Machine-learning estimates, not calculations

At the estimated r2SCAN+rVV10 level, a hexagonal YGa₂(112̄0)/hexagonal Dy(0001) stack shows a work of separation of 2.41 J m⁻².

According to estimated r2SCAN+rVV10, a bcc V(110)/half-Heusler LiAlSi(110) stack (remark: this method failed a lab check: work of separation) has a work of separation of 3.38 J m⁻².

At the estimated r2SCAN+rVV10 level, F-43m NiMnSb(100) on Pm-3m Ni3Ge(111) shows a work of separation of 3.03 J m⁻².

At the estimated r2SCAN+rVV10 level, R-3m RbDyO2(0001) on Fm-3m MgO(100) shows a work of separation of 0.2 J m⁻².

At the estimated r2SCAN+rVV10 level, Fm-3m Al(110) on I41/a CaMoO4(101) (remark: this method failed a lab check: work of separation) shows a work of separation of 0.92 J m⁻².

According to estimated r2SCAN+rVV10, P63/mmc Ti2GaC(0001) on Cmcm InI(010) (remark: this method failed a lab check: work of separation) has a work of separation of 1.92 J m⁻².

At the estimated r2SCAN+rVV10 level, a cubic GaN(110)/cubic SrF₂(110) stack shows a work of separation of 0.77 J m⁻².

According to estimated r2SCAN+rVV10, a tetragonal TaO₂(100)/orthorhombic CaH₂(100) stack (remark: this method failed a lab check: work of separation) has a work of separation of 1.51 J m⁻².

According to estimated r2SCAN+rVV10, a TiSi₂(010) [Cmcm]/rhombohedral CaGa₂As₂(101̄4) stack (remark: this method failed a lab check: work of separation) has a work of separation of 1.68 J m⁻².

According to estimated r2SCAN+rVV10, a tetragonal TaTe₄(100)/fluorite-type PrH₂(110) stack has a work of separation of 1.25 J m⁻².

At the estimated r2SCAN+rVV10 level, Fm-3m YPo(100) on I-42d AgGaTe2(110) (remark: this method failed a lab check: work of separation) shows a work of separation of 0.85 J m⁻².

At the estimated r2SCAN+rVV10 level, a face-centered cubic Ag(110)/orthorhombic Sr₂Sn(001) stack (remark: this method failed a lab check: work of separation) shows a work of separation of 1.37 J m⁻².

At the estimated r2SCAN+rVV10 level, P63/mmc MoTe2(0001) on F-43m BAs(111)A shows a work of separation of 0.3 J m⁻².

According to estimated r2SCAN+rVV10, Co(0001) on NbSi2(0001) (C40 structure) (remark: this method has passed no lab check, and failed one on pairs that react) has a work of separation of 4.26 J m⁻².

At the estimated r2SCAN+rVV10 level, a B₂₇-TiB(101)/fcc Au(100) stack shows a work of separation of 4.13 J m⁻².

At the estimated r2SCAN+rVV10 level, a tetragonal SrGa₄(103)/orthorhombic PtSi(011) stack shows a work of separation of 1.94 J m⁻².

At the estimated r2SCAN+rVV10 level, I4/mcm Mo5Si3(110) on P6222 NbSi2(10-10) shows a work of separation of 3.88 J m⁻².

According to estimated r2SCAN+rVV10, a cubic ZrIr₃(110)/orthorhombic PtSi(100) stack has a work of separation of 4.73 J m⁻².

At the estimated r2SCAN+rVV10 level, a tetragonal Sn(110)/cubic MgAu(110) stack shows a work of separation of 1.42 J m⁻².

According to estimated r2SCAN+rVV10, a cubic PtAl(100)/hexagonal VP(101̄0) stack has a work of separation of 2.2 J m⁻².

At the estimated r2SCAN+rVV10 level, P63/mmc Pm(0001) on Pm-3m ScRh3(111) shows a work of separation of 3.54 J m⁻².

According to estimated r2SCAN+rVV10, a paraelectric BaAl₂O₄(0001)/orthorhombic InS(010) stack has a work of separation of 1.1 J m⁻².

At the estimated r2SCAN+rVV10 level, a monazite-type LaVO₄(001)/tetragonal ZnCN₂(110) stack shows a work of separation of 0.7 J m⁻².

According to estimated r2SCAN+rVV10, a face-centered cubic Ni(111)/trigonal MgBr₂(0001) stack (remark: this method failed a lab check: work of separation) has a work of separation of 0.38 J m⁻².